# A fitted model's guesses

According to ML-DFT-r2SCAN, MoRu3 [P-6m2] has an unscreened free-carrier plasma energy ħω_p of 7.33 eV.
At the ML-DFT-r2SCAN level, La4Zn3Ga2 [P-3m1] shows an unscreened free-carrier plasma energy ħω_p of 2.52 eV.
According to ML-DFT-r2SCAN, Cu2ZnMg [Pmmn] has an unscreened free-carrier plasma energy ħω_p of 8.43 eV.
At the ML-DFT-r2SCAN level, La2Rh5CaB2 [P4/m] shows an unscreened free-carrier plasma energy ħω_p of 3.58 eV.
At the ML-DFT-r2SCAN level, NbGaSbZn [P4mm] shows an unscreened free-carrier plasma energy ħω_p of 4.14 eV.
At the ML-DFT-r2SCAN level, Al3Sb [Pmmn] shows an unscreened free-carrier plasma energy ħω_p of 8.35 eV.
According to ML-r2SCAN+rVV10, NiSe [P4/nmm] has an unscreened free-carrier plasma energy ħω_p of 4.29 eV.
According to ML-r2SCAN+rVV10, Ba2Ga [I4/mmm] has an unscreened free-carrier plasma energy ħω_p of 3.25 eV.